Rough figures, taken from calculations and perturbed at random.

The predicted binding energy of the complex for (Al_Si–v_Si)× formed from Al_Si′ + v_Si• (positive if bound) for Al on Si's site next to a vacancy of Si in diamond cubic Si (Fd-3m), using approximate DFT (r2SCAN), is 1.48 eV.
For reference, the approximate r2SCAN+rVV10 interface separation energy for the Sr₃Sn₂O₇(100)/Cu₂ZnSnSe₄(100) interface is 0.1 J/m^2.
We consider Pd migration by the interstitial mechanism in HfZrO4 (Pc, ordered ferroelectric, charge 0), for which the approximate DFT (r2SCAN) upper bound on the 3D migration barrier is 2.3 eV.
Here the binding energy of the complex for Fermi level at the conduction band minimum (positive if bound) for a nearest-neighbor Al_Ga–Zr_Ga pair in monoclinic Ga₂O₃ is given by approximate hybrid DFT (HSE06) as about 0.11 eV.
Entry for a bilayer with SnSe₂ on top of ZrSe₂ (remark: this method failed a lab check: barrier for holes): approximate r2SCAN+rVV10 with HSE06 band edges ΔE_v (ZrSe₂ relative to SnSe₂) = about 0.60 eV.
In this work, the interfacial segregation energy relative to bulk Si₀.₅Ge₀.₅ for magnesium substituted for germanium or silicon at the interface of Si₀.₅Ge₀.₅ grown on Si(111) (2D concentration of 0.65×10¹⁴ atoms per cm²) (remark: the alloy is an ordered stand-in) at the approximate DFT (r2SCAN) level is 0.10 eV.
Evaluating the interfacial segregation energy relative to bulk In₀.₅Al₀.₅P for As in place of P at the interface of In0.5Al0.5P on In0.5Ga0.5P(001) (1.55×10¹⁴ per cm²) with approximate DFT (r2SCAN) gives -0.09 eV.
For a system consisting of C on Si's site in β-Si3N4 (P63/m) (remark: C_Si(-4) can rearrange into a lower defect; some electrons of C_Si(-4) may be the host's own; C_Si(-4) may not be converged), the approximate hybrid DFT (HSE06) (−2/−4) defect level below the bottom of the conduction band is about 0.22 eV.
